# Predictions of a model fitted to DFT for possibly hypothetical materials

| formula | symmetry | case | functional | isotopically pure lattice thermal conductivity [W/(m K)] |
|---|---|---|---|---|
| rhombohedral K2ZnB6As6O26 | R3m | at 300 K | ML-DFT-r2SCAN | 1.49 |